# ML estimates (not simulated directly)

ML-r2SCAN+rVV10 gives Cu₂Pd₃Te₄ (Cm, monoclinic) a spectral extent of optical hyperbolicity of 0.00 eV.
ML-r2SCAN+rVV10 gives Ni (001) in contact with WSi₂ (001) an interfacial distance of 1.6 Å.